Estimates, from a fitted model

For each compound: ML-estimated longitudinal velocity [km/sec]; ML-estimated hardness [GPa]
Sc2BO, 8, 11
RbIn2S3, 3.4, 1.5
Sc4SiO3, 8, 12
TeBr3Cl7, 2.2, 0.67
Cu3W, 4.7, 4.2
orthorhombic GdCoO3, 6.1, 11
CdCl10Ga2Mn, 3.0, 1.0